Calculated results with some random noise added

Formula  Case  Method  Binding energy associated with B_C(-1) + F_C(+3) → B_C–F_C(+2) [eV]
4H-SiC  F at a C site beside B at a C site  approximate HSE06  1.62